# Approximate values from a learned model for materials that may not exist (not first-principles results)

Task: estimate the ML-r²SCAN result for the dilute limit of Ru doping in Zr [P63/mmc, No. 194].
Answer: enthalpy of dissolution of the solute from its elemental form 0.43 eV

Task: estimate the ML-r²SCAN result for a dilute Sn solute in Ni [Fm-3m].
Answer: enthalpy of dissolution of the solute from its elemental form 0.05 eV